Approximate values from a learned model (not simulated directly)

* HfIr3/Si (110) interface: ML-r2SCAN interfacial energy -0.23 J m-2